# Machine-learning estimates for materials that may not exist (not simulated directly)

LaBO3 (lanthanum borate) (Cmcm), (100) slab
functional: ML-DFT-r2SCAN
surface energy per unit area: 0.84 J m-2

Ce3As2Te (I4/mmm), (001) surface
functional: ML-DFT-r2SCAN
surface energy per unit area: 0.54 J m-2

LaRuTi(21-31) (P-62m)
functional: ML-r²SCAN+rVV10
surface energy per unit area: 1.37 J m-2

LaAl2Cu2 (P-3m1), (0001) surface
functional: ML-DFT-r2SCAN
surface energy per unit area: 1.37 J m-2

VSc2B6(10-10) (P6/mmm)
functional: ML-DFT-r2SCAN
surface energy per unit area: 3.15 J m-2

FeAl7Nb8O32 (Pm), (001) surface
functional: ML-DFT-r2SCAN
surface energy per unit area: 0.94 J m-2

MgRa2As2(110) (Ibam)
functional: ML-r²SCAN+rVV10
surface energy per unit area: 0.60 J m-2

CuTa5(102) (P4/mmm)
functional: ML-DFT-r2SCAN
surface energy per unit area: 2.61 J m-2

ordered ZnSe0.375S0.625(100) (I-43m)
functional: ML-r²SCAN+rVV10
surface energy per unit area: 0.81 J m-2

GaNa6P3(100) (P-1)
functional: ML-r²SCAN+rVV10
surface energy per unit area: 0.46 J m-2

Pd21Mg11(111) (P4/mmm)
functional: ML-DFT-r2SCAN
surface energy per unit area: 1.49 J m-2

PdSc2Co15(2-1-11) (P-31m)
functional: ML-DFT-r2SCAN
surface energy per unit area: 2.16 J m-2

SrGe7(210) (P-43m)
functional: ML-DFT-r2SCAN
surface energy per unit area: 0.68 J m-2

Cs8AuTl6In5 (R-3c), (10-11) surface
functional: ML-DFT-r2SCAN
surface energy per unit area: 0.19 J m-2

VRbCl6(021) (C2/c)
functional: ML-r²SCAN+rVV10
surface energy per unit area: 0.20 J m-2

ScCuBaTe3(010) (Cmcm)
functional: ML-DFT-r2SCAN
surface energy per unit area: 0.46 J m-2